| Formula | Space group | Case | Method | Remark | Result |
|---|---|---|---|---|---|
| crystalline HfTaC2 on an amorphous HfO2 substrate | - | - | ML-DFT (r2SCAN) | a learned potential made the glass; this method failed a lab check | effective work function 3.87 eV |
| rhombohedral ordered PaSe0.8S0.2 | R-3m | (10-11) slab | ML-DFT (r2SCAN) | - | work function 3.35 eV |
| tetragonal Ce2Nd3Ni4B10Ru6 | P-4m2 | - | ML-DFT (r2SCAN) | - | plasma frequency 2.13 eV |
| trigonal Sr3N18F2 | P-3m1 | - | ML-r²SCAN+rVV10 | - | predicted band gap 4.43 eV |
| orthorhombic Ba2YMg4Al3Te12 | Cmc21 | temperature: 300 | ML-r²SCAN+rVV10 | - | mean lattice thermal conductivity with one isotope of each element at 300 K by the Boltzmann equation in r2SCAN 0.66 W/(m K) |
| MgAs2O6 | P-31m | - | ML-r²SCAN+U and HSE06 | - | static dielectric constant 9.7 |
| Ca3VN3(010) (Cmcm) with a Cd(0001) (P63/mmc) overlayer | - | - | ML-r²SCAN+rVV10 with HSE06 band edges | this method failed a lab check | electron barrier 0.96 eV |
| a-SiO2/a-HfO2 (Sn oxide layer, 10.9×10¹⁴ cations cm⁻²) | - | - | ML-DFT (r2SCAN) | a learned potential made the glass; this method failed a lab check; the HfO2 is largely crystalline | threshold shift -0.016 V |
| Hf7Pd10 | Cmce | - | ML-r²SCAN, quasi-harmonic to first order | - | mean linear thermal expansion at 300 K by r2SCAN 9.7 10⁻⁶/K |
| monoclinic Sc4Ga2O9 | P21/c | - | ML-G0W0 with spin-orbit coupling | - | predicted band gap 6.32 eV |
| Bi2WO6 | Pca21 | Bi and W on each other's sites, charge: 0 | ML-DFT (r2SCAN) | - | energy to exchange two nearby atoms 2.08 eV |
| trigonal CaPb2ZnTe2O12 | P-3 | - | ML-r²SCAN+rVV10 | - | hole mass 6.2 m_e |
| hexagonal CdTe (cadmium(II) telluride) | P63mc | nickel dopant on a cadmium site (Ni_Cd) | ML-hybrid DFT (HSE06) | further charges may be stable | transition level above valence band (+1/0) 0.01 eV |
| Sr3Y6Zn2Pd2O18 | P1 | - | ML-DFT (r2SCAN) | - | electronic permittivity by r2SCAN 4.81 |
| film of TaIr on BP(110) | - | - | ML-r²SCAN with HSE06 band edges | this method failed a lab check | electron barrier 1.30 eV |
| rhombohedral SnS2 (stannic sulfide) | R-3m | arsenic dopant on a tin site (As_Sn) | ML-hybrid DFT (HSE06) | further charges may be stable | transition level above valence band (+1/0) 1.28 eV |
| Mo with Tc in solid solution (600 K) | - | - | ML-DFT (r2SCAN) | - | free energy of segregation to grain boundaries -0.37 eV |
| CaNi on an amorphous Al2O3 substrate | - | - | ML-DFT (r2SCAN) | a learned potential made the glass; this method failed a lab check | effective work function 3.29 eV |
| orthorhombic Mg6In5Bi | Immm | - | ML-DFT (r2SCAN) | - | plasma frequency 7.76 eV |
| glassy TaBCH (atomic ratio Ta:B:C:H = 16:26:14:44, density 1.831 g/cm³) | - | - | ML-r²SCAN+rVV10 | a learned potential made the glass | Young's modulus 122 GPa |
| GeAsSe(001) (Pnna)/Ca2Ga2O5(110) (Ima2) stack | - | - | ML-r²SCAN+rVV10 with HSE06 band edges | - | valence offset (film less substrate) -0.52 eV |
| monoclinic SiO(AsO4)·2H2O | Pc | - | ML-hybrid DFT (HSE06) | - | predicted band gap 5.67 eV |
| Si covered by amorphous Zr0.6Al0.4O1.8 | - | - | ML-r²SCAN with hybrid band edges | a learned potential made the glass; this method failed a lab check | electron barrier 1.31 eV |
| glassy SiB0.087 (density 2.369 g/cm³) | - | - | ML-r²SCAN+rVV10 | a learned potential made the glass | Young's modulus 122 GPa |
| La(111) on MgTiO3(0001) (ilmenite structure) | - | - | ML-r²SCAN+rVV10 with HSE06 band edges | - | electron barrier 0.55 eV |
| P4/nmm BiOF(001) on Pnma YScO3(100) | - | - | ML-r²SCAN+rVV10 with HSE06 band edges | - | valence offset (film less substrate) -0.53 eV |
| tetragonal CuPd4Zn5 | P4/mmm | - | ML-DFT (r2SCAN) | - | formation energy -0.49 eV per atom |
| monoclinic Mg2CoWO6 | C2/m | (20-1) slab | ML-r²SCAN+U | - | surface energy 0.99 J/m² |
| monoclinic Nb6CoRh3 | C2/m | (20-1) slab | an ML model of the study of adsorption in HSE06+D4 (starting from r²SCAN+rVV10's structures) | - | adsorption energy of S by HSE06+D4 -3.42 eV |
| monoclinic Au2Al3Si3 | P21/c | - | ML-DFT (r2SCAN) | - | shear modulus 38.6 GPa |
| Ti2AlC | P63/mmc | neutral Al vacancy, Al-rich | ML-DFT (r2SCAN) | - | formation energy 3.10 eV |
| cubic CaMgAu4 | F-43m | - | ML-DFT (r2SCAN) | - | predicted band gap 0.00 eV |